Surrogate-model predictions for materials that may not exist (not simulated directly)

Ba2CaPbF8 in No. 123
functional: ML-r²SCAN
electron effective mass in the ab plane: 0.9 m₀

Sr3Sn2O7 in No. 139
functional: ML-r²SCAN
electron effective mass in the ab plane: 0.3 m₀

BaBiAsO6 in No. 149
functional: ML-r²SCAN
electron effective mass in the ab plane: 0.5 m₀

Sr3CaPtO6 in No. 167
functional: ML-r²SCAN
electron effective mass in the ab plane: 5 m₀